LaTiNbO<sub>6</sub> (P312); ML-r2SCAN meta-GGA (remark: without LO-TO splitting); highest optical phonon frequency at Γ: 731 cm-1
YCuHgO<sub>2</sub> (P3m1); ML-r2SCAN meta-GGA (remark: without LO-TO splitting); highest optical phonon frequency at Γ: 555 cm-1
RbPaPuO6 (Imma); ML-r2SCAN meta-GGA (remark: without LO-TO splitting); highest optical phonon frequency at Γ: 779 cm-1
Sr<sub>2</sub>Cu<sub>2</sub>CoO<sub>2</sub>Se<sub>2</sub> (I4/mmm); ML-r2SCAN meta-GGA (remark: without LO-TO splitting); highest optical phonon frequency at Γ: 485 cm-1
La<sub>3</sub>Ni<sub>4</sub>Ga<sub>7</sub> (C2/m); ML-r2SCAN meta-GGA (remark: without LO-TO splitting); highest optical phonon frequency at Γ: 224 cm-1
AgHg<sub>2</sub>AlTe<sub>4</sub> (Pbcn); ML-r²SCAN+rVV10 (remark: without LO-TO splitting); highest optical phonon frequency at Γ: 331 cm-1
SrAgMnTe<sub>3</sub> (P2<sub>1</sub>/m); ML-r²SCAN+rVV10 (remark: without LO-TO splitting); highest optical phonon frequency at Γ: 185 cm-1
LiCaVO<sub>4</sub> (I-4); ML-r2SCAN meta-GGA (remark: without LO-TO splitting); highest optical phonon frequency at Γ: 880 cm-1
Pb<sub>4</sub>Se<sub>3</sub>O (P6<sub>3</sub>mc); ML-r²SCAN+rVV10 (remark: without LO-TO splitting); highest optical phonon frequency at Γ: 392 cm-1
Li<sub>2</sub>Ti<sub>3</sub>Mg<sub>2</sub>AuGe<sub>3</sub> (I-4m2); ML-HSEsol (remark: without LO-TO splitting); highest optical phonon frequency at Γ: 437 cm-1
Ba<sub>2</sub>Ge<sub>2</sub>Te (I-42d); ML-r²SCAN+rVV10 (remark: without LO-TO splitting); highest optical phonon frequency at Γ: 224 cm-1
P<sub>4</sub>O<sub>3</sub>S<sub>6</sub> (P2<sub>1</sub>/m); ML-r²SCANh (remark: without LO-TO splitting); highest optical phonon frequency at Γ: 1083 cm-1
Zr<sub>2</sub>TeO<sub>7</sub> (P321); ML-r2SCAN meta-GGA (remark: without LO-TO splitting); highest optical phonon frequency at Γ: 822 cm-1
Ba5YbAlCdSb6 (Cmc21); ML-r2SCAN meta-GGA (remark: without LO-TO splitting); highest optical phonon frequency at Γ: 258 cm-1
Y<sub>3</sub>Al<sub>5</sub>O<sub>12</sub> (Ia-3d); ML-r2SCAN meta-GGA (remark: without LO-TO splitting); highest optical phonon frequency at Γ: 858 cm-1
Zr<sub>2</sub>AlPtSb<sub>2</sub> (I-42d); ML-r2SCAN meta-GGA (remark: without LO-TO splitting); highest optical phonon frequency at Γ: 299 cm-1